Estimates, from a fitted model

Columns: ML-estimated shear modulus [GPa]; ML-estimated volume per atom [Å³]; ML-estimated hardness [HV]; ML-estimated bulk modulus [GPa]; ML-estimated thermal conductivity [W/mK]
FeBi5Nd 20.1 27.8 163 55 5.9
Ta2CuO6 79 11.36 914 200 4.9
Rb3HgCl5 5.7 32.3 40.8 14 0.58
Gd0.25Y0.75Ni3 59 14.56 563 130 16
V2BN 203 8.97 2405 290 49
AlFe2C (#194) 95 10.57 769 180 17
Cs3Ca2SnF9 20.7 19.53 199 40 0.9
CaPt0.9Mg0.1F6 14.5 14.34 237 17 1.5
MnAlIn2 34.7 19.21 265 71 18
RbFeH3 14.5 14.57 244 25 2.4
PbCd2P2 27.7 23.4 248 56 2.0
NaAlGe3O8 37.9 12.58 772 78 2.7
Cr3Sb2 44.6 17.58 439 80 3.6
NdGeSbTe5 16.9 31.2 133 35 0.57
TmP 66 21.8 691 100 10
RbGdPdO3 47.3 15.89 571 90 2.8